Estimates from a network trained on simulations (not first-principles results).

Q: What does ML-r2SCAN+rVV10 give for two-layer Co3S4 (remark: this method failed a lab check)?
A: The work of adhesion is 0.48 J m⁻².